ML-r2SCAN+rVV10 predicts that AcCI in P-3m1 has an interband part of Im ε(ω) at a photon energy of 5 eV of 3.50.